Calculated results with some random noise added

According to approximate r²SCAN, Hf hopping between interstitial positions in yttrium oxyfluoride (space group R-3m, No. 166) (rhombohedral, charge state +2, unpaired electrons: 2) (remark: If the spin changes on the way, to 0 unpaired electrons, the barrier in r2SCAN could be as low as 3.91 eV) has a 2D migration barrier in the (0 0 1) plane of 3.76 eV.
According to approximate r²SCAN, Cu hopping between interstitial positions in ordered Si0.5Ge0.5 (space group F-43m, No. 216) (ordered zinc-blende, charge state 0, unpaired electrons: 1) (remark: At the lowest form or the saddle a carrier is only weakly bound, and spreads over much of the supercell; The lowest form's or the saddle's largest moves, in the smaller cell and then in HSE06, add up to over 0.8 Å, so HSE06's value is less sure) has an energy barrier for three-dimensional migration of 0.41 eV.
According to approximate HSE, Vac_Zn-mediated Ga_Zn diffusion in zinc sulphide (space group F-43m, No. 216) (zinc-blende, charge state -1) has an energy barrier for three-dimensional migration of 1.6 eV.
At the approximate r²SCAN level, Mo hopping between interstitial positions in gallium(III) oxide (space group C2/m, No. 12) (β-phase, charge state +4, unpaired electrons: 2) (remark: r2SCAN's barrier changed by +0.31 eV from the smaller supercell to the larger, so it may not be converged in the cell's size; In r2SCAN a form with the displaced host atom further from the guest, or the host further rearranged, lies up to 0.3 eV below the lowest compact form) shows a migration energy barrier along the [0 0 1] direction of 1.03 eV.
At the approximate r²SCAN level, W migration by the interstitial mechanism in Si2N2O (space group Cmc21) (orthorhombic, charge +2, unpaired electrons: 2) (remark: If the spin changes on the way, to 4 unpaired electrons, the barrier in r2SCAN could be as low as 0.76 eV; If the spin changes on the way, to 4 unpaired electrons, the barrier in HSE06 could be as low as 0.77 eV) shows a migration energy barrier along the [0 0 1] direction of 1.08 eV.
At the approximate HSE level, Br hopping between interstitial positions in zirconium silicate (space group I41/amd, No. 141) (zircon-type, charge state -1) (remark: In r2SCAN a form with the displaced host atom further from the guest, or the host further rearranged, lies up to 1.1 eV below the lowest compact form) shows a migration energy barrier along the [0 0 1] direction of 0.18 eV.
According to approximate HSE, Al hopping between interstitial positions in boron arsenide (space group F-43m, No. 216) (zinc-blende, charge state +3) has an energy barrier for three-dimensional migration of 2.12 eV.
At the approximate r²SCAN level, Vac_Mo-mediated Zr_Mo diffusion in molybdenum (space group Im-3m, No. 229) (bcc) shows an energy barrier for three-dimensional migration of 1.39 eV.
At the approximate r²SCAN level, Sb hopping between interstitial positions in zirconium dioxide (space group P21/c, No. 14) (monoclinic, charge state +5) (remark: r2SCAN's barrier changed by -0.31 eV from the smaller supercell to the larger, so it may not be converged in the cell's size) shows a migration energy barrier along the [1 0 1] direction of 2.25 eV.
At the approximate HSE level, Hf hopping between interstitial positions in beryllium oxide (space group P63mc, No. 186) (wurtzite, charge state +4) shows a 2D migration barrier in the (0 0 1) plane of 2.37 eV.
According to approximate HSE, Zn hopping between interstitial positions in ordered Hf0.5Zr0.5O2 (space group Pc, No. 7) (ordered ferroelectric, charge state +2) has a migration energy barrier along the [1 0 0] direction of 1.4 eV.
According to approximate r²SCAN, Ru hopping between interstitial positions in indium(III) oxide (space group Ia-3, No. 206) (bixbyite, charge state +2) (remark: At the highest saddle the closed shell isn't the lowest electronic state; If the spin changes on the way, to 2 unpaired electrons, the barrier in r2SCAN could be as low as 2.16 eV) has an energy barrier for three-dimensional migration of 2.85 eV.
At the approximate r²SCAN level, F migration by the interstitial mechanism in C (space group Fd-3m) (diamond-cubic, charge -1) (remark: r2SCAN's barrier changed by -0.70 eV from the smaller supercell to the larger, so it may not be converged in the cell's size; At the highest saddle the closed shell isn't the lowest electronic state) shows an energy barrier for three-dimensional migration of 0.84 eV.
According to approximate r²SCAN, Fe hopping between interstitial positions in silica (space group P3221, No. 154) (α-quartz, charge state +2, unpaired electrons: 4) has a migration energy barrier along the [0 0 1] direction of 0.07 eV.
According to approximate r²SCAN, Ru hopping between interstitial positions in boron nitride (space group P63/mmc, No. 194) (hexagonal, charge state +2) has a 2D migration barrier in the (0 0 1) plane of 3.14 eV.
According to approximate r²SCAN, H hopping between interstitial positions in gallium antimonide (space group F-43m, No. 216) (zinc-blende, charge state +1) has an energy barrier for three-dimensional migration of 0.58 eV.